# Estimates from a network trained on simulations for known or invented materials

Compound  Space group  Functional  Minimum reflectance of the dip [%]
hexagonal CaAu3Zn2  P6/mmm  ML-DFT (r2SCAN)  55
Y3IrRuPt  P-3  ML-DFT (r2SCAN)  41
orthorhombic Ca4Nd12Sb11  Fmmm  ML-r2SCAN+rVV10  34
orthorhombic Y4AuS2  Cmcm  ML-DFT (r2SCAN)  28
Ni9InSi2  P4/mmm  ML-DFT (r2SCAN)  53
tetragonal Hf16CuPd7  I4/mmm  ML-DFT (r2SCAN)  52
monoclinic Ti2AsS6  C2/m  ML-r2SCAN+rVV10  27
monoclinic Zr16TaNb7V8  Pm  ML-DFT (r2SCAN)  52
orthorhombic YbCuP2  Fmm2  ML-DFT (r2SCAN)  35
orthorhombic Ag3Fe  Immm  ML-DFT (r2SCAN)  58
cubic TiMo2Cr  F-43m  ML-DFT (r2SCAN)  56
Sc3S4  P63/m  ML-DFT (r2SCAN)  14
Ti9Mn7AlPd  Pnn2  ML-DFT (r2SCAN)  49
tetragonal Mn3Zn3Ga9Co  I4/mmm  ML-DFT (r2SCAN)  56
orthorhombic YScVFeIr2  Pnma  ML-DFT (r2SCAN)  48
rhombohedral Ba2SrHg2Ge2  R-3m  ML-r2SCAN+rVV10  41
monoclinic Ba4RbSeI2  P2/m  ML-r2SCAN+rVV10  5
Zn2WPt  P4/mmm  ML-DFT (r2SCAN)  51
monoclinic TiMoAs3  P21/m  ML-DFT (r2SCAN)  46
orthorhombic LaMgAl2Zn2Au6  Pnma  ML-DFT (r2SCAN)  61
cubic TiFeIrSc  F-43m  ML-DFT (r2SCAN)  51
tetragonal Sc12Ga3Ni4Os12Au  I4mm  ML-DFT (r2SCAN)  45
Cr2In8Si9Rh6  P21/m  ML-DFT (r2SCAN)  49
tetragonal GeNi2In3  P4/mmm  ML-DFT (r2SCAN)  53
SrCaLa3Sc3V  P-62m  ML-DFT (r2SCAN)  54
La3ScSn2C  Immm  ML-DFT (r2SCAN)  40
rhombohedral Mg3Rh3Bi  R-3m  ML-DFT (r2SCAN)  51
cubic Rb2AgPbF6  Fm-3m  ML-DFT (r2SCAN)  1
hexagonal SrY2Ga6  P6/mmm  ML-DFT (r2SCAN)  38
tetragonal NbNi2Ir  P4/mmm  ML-DFT (r2SCAN)  62
orthorhombic Rb2LaTa2O7  Cmcm  ML-DFT (r2SCAN)  4
monoclinic La2Sc10MnPd5Pt4  P2/m  ML-DFT (r2SCAN)  34